Output of a DFT surrogate for known or invented materials (not simulated directly)

[ML-r2SCAN+rVV10 with HSE06 band edges] Al3Sc(111)/orthorhombic perovskite-structured LaScO3(001): electron barrier = 1.80 eV
[ML-r2SCAN+rVV10 with HSE06 band edges] Pd(001)/Si3N4(10−10) (α-silicon nitride type): electron barrier = 4.38 eV
[ML-r2SCAN+rVV10 with HSE06 band edges] Cr(110) on Li2O(111) (antifluorite structure): electron barrier = 4.99 eV
[ML-r2SCAN+rVV10 with HSE06 band edges] Nb(110)/antifluorite-structured Na2O(111): electron barrier = 2.31 eV
[ML-r2SCAN+rVV10 with HSE06 band edges] Au(111) on MgWO4(−111) (wolframite structure): electron barrier = 1.20 eV
[ML-r2SCAN+rVV10 with HSE06 band edges] Ru(0001)/zircon-structured HfSiO4(101): electron barrier = 3.78 eV
[ML-r2SCAN+rVV10 with HSE06 band edges] Hf(0001)/orthorhombic perovskite-structured LaGaO3(120): electron barrier = 1.58 eV
[ML-r2SCAN+rVV10 with HSE06 band edges] Ir(001)/lithium niobate-structured LiTaO3(11−20): electron barrier = 1.94 eV
[ML-r2SCAN+rVV10 with HSE06 band edges] In(101)/SiC(110) (zinc blende type): electron barrier = 0.56 eV
[ML-r2SCAN+rVV10 with HSE06 band edges] Mo(110) on In2O3(01−12) (corundum structure): electron barrier = -0.64 eV
[ML-r2SCAN+rVV10 with HSE06 band edges] Y(0001) on La2O3(0001) (A-type sesquioxide structure): electron barrier = 0.83 eV
[ML-r2SCAN+rVV10 with HSE06 band edges] TiAl(101)/scheelite-structured CaWO4(112): electron barrier = 0.96 eV
[ML-r2SCAN+rVV10 with HSE06 band edges] Pt(001)/valentinite-structured Sb2O3(100): electron barrier = 1.75 eV
[ML-r2SCAN+rVV10 with HSE06 band edges] AgMg(110) on ZrO2(100) (polar orthorhombic hafnia structure): electron barrier = 1.00 eV
[ML-r2SCAN+rVV10 with HSE06 band edges] CuAu(101)/ZrO2(110) (polar orthorhombic hafnia type): electron barrier = 2.48 eV
[ML-r2SCAN+rVV10 with HSE06 band edges] Ba(110)/Sr-terminated orthorhombic perovskite-structured SrZrO3(010): electron barrier = 0.65 eV